Surrogate-model predictions

{"formula": "monoclinic HfO2", "case": "first-neighbour pair formed by the F-on-O substitution and La substituting for Hf", "xc": "ML-HSE06", "remark": "shallow levels aren't counted", "energy of the +2/+1 transition above the valence band top [eV]": 0.2}